crystal  space group  functional  estimated E$_g$ [eV]
cubic LiCa$_3$SiS$_3$  I$\bar{4}$3m  ML-r²SCAN  1.72
K3CaNp2O9  P3m1  ML-r²SCAN  0.74